ML-HSEsol gives ScGe4BiSe7 (P-43n, No. 218) an optical dielectric constant of 12.
ML-DFT (r2SCAN) predicts that LiCa2ReO6 (I4/m) has an electronic dielectric permittivity ε_el (r2SCAN meta-GGA) of 4.5.
ML-r²SCAN+U and HSE06 gives SrLaNiTaO6 (Cm, No. 8) an optical dielectric constant of 4.3.
ML-r²SCANh gives RbSmS2 (R-3m, No. 166) an optical dielectric constant of 4.4.
ML-hybrid DFT (HSE06) predicts that CdSiO3 (Pc, No. 7) has an optical dielectric constant of 2.9.
ML-DFT (r2SCAN) gives YB3O6 (Ibam) an electronic dielectric permittivity ε_el (r2SCAN meta-GGA) of 3.1.
ML-DFT (r2SCAN) gives LiMgZnBeScSe5 (P1, No. 1) an optical dielectric constant of 5.9.
ML-hybrid DFT (HSE06) gives Ca3Tl2Cr4S10 (P1) an optical dielectric constant of 7.0.
ML-HSE06, on the structure from r²SCAN gives NaYHfO4 (Pmc2_1, No. 26) a HSE06 electronic dielectric constant of 3.5.
ML-DFT (r2SCAN) predicts that Bi2MgGeO6 (R3c, No. 161) has an optical dielectric constant of 5.3.
ML-PBEsol+U gives Gd2Ge2O7 (C2/m, No. 12) an optical dielectric constant of 3.6.
ML-DFT (r2SCAN) gives Mg2HgAs2 (Ibca, No. 73) an optical dielectric constant of 11.
ML-hybrid DFT (HSE06) predicts that Li3AlSiO5 (Cm, No. 8) has an optical dielectric constant of 2.5.
ML-hybrid DFT (HSE06) predicts that Sc3InS6 (Cmc2_1, No. 36) has an optical dielectric constant of 6.9.
ML-hybrid DFT (HSE06) gives PbSnP4N8 (R3m, No. 160) an optical dielectric constant of 5.0.
ML-hybrid DFT (HSE06) predicts that TlInF6 (P-42_1c, No. 114) has an optical dielectric constant of 2.5.
ML-DFT (r2SCAN) gives Al2Ge4O11 (P-1, No. 2) an electronic dielectric permittivity ε_el (r2SCAN meta-GGA) of 2.9.
ML-hybrid DFT (HSE06) gives SrSO4 (Cmcm) an optical dielectric constant of 2.4.
ML-r²SCANh gives In2B3As5 (I-4m2, No. 119) an optical dielectric constant of 11.
ML-DFT (r2SCAN) predicts that AgVO4 (C2/c, No. 15) has an optical dielectric constant of 6.3.
ML-hybrid DFT (HSE06) gives RbBe2CrF8 (R-3c, No. 167) an optical dielectric constant of 2.0.
ML-DFT (r2SCAN) predicts that C8H6O4S2W (P-1, No. 2) has an electronic dielectric permittivity ε_el (r2SCAN meta-GGA) of 3.6.
ML-DFT (r2SCAN) predicts that SrSeO3 (P2_1/c, No. 14) has an optical dielectric constant of 3.1.
ML-DFT (r2SCAN) predicts that Bi3Cu4InW8O32 (P-1, No. 2) has an electronic dielectric permittivity ε_el (r2SCAN meta-GGA) of 6.3.